Learned estimates of DFT results for known or invented materials

Crystal, Space group, Case, Method, Remark, Result
Tl2SnTeS2, Cmcm, -, ML-r2SCAN+rVV10, -, elastic constant (C33) 44 GPa
LiSc2IrO6, P21/c, -, ML-DFT-r2SCAN, -, distance to the next valence band of its spin 0.00 eV
SnTiZn2, F-43m, -, ML-DFT-r2SCAN, -, absorption of a small sphere in water (700 to 1350 nm) 4.8 μm²/μm³
Rb3Al3Tc2O10, R3m, -, ML-r2SCAN with spin–orbit coupling, -, r2SCAN gap with the coupling 1.9 eV
B2Cr2Te, Immm, -, ML-DFT-r2SCAN, -, unscreened plasma energy of free electrons 2.4 eV
Cr2F8Mn, I-42m, -, ML-r2SCAN+U, -, electron density of states mass 4 m_e
MoO6RbV, C2, -, ML-r2SCAN shifted to the HSE06 gap, -, direct absorption at 589 nm 0 per μm
gallium niobate, C2/m, "titanium dopant on a niobium site, growth conditions most conducive to defect formation", ML-r2SCAN with HSE06 band edges, further charges may be stable, formation energy with Fermi level at valence band top (charge +2) -0.7 eV
AlGaS3, P6_1, -, ML-r2SCAN+rVV10 shifted to the HSE06 gap, -, efficiency of an ideal solar cell 0.5 μm thick by direct absorption 0 %
Ag2S2Sr, Pm, -, ML-r2SCAN with spin–orbit coupling, -, valence spin splitting 0.0 meV
Cu8NiSn3, Cmcm, -, ML-DFT-r2SCAN, -, interband ε2 (5 eV) 7.5
Ba2Ag5Zn5, Pmmm, -, ML-DFT-r2SCAN, -, elastic constant (C11) 88 GPa